Formula; Symmetry; Functional; Longitudinal sound velocity vL [km s⁻¹]
YRh3Zn2; P63/mmc; ML-r2SCAN; 4.86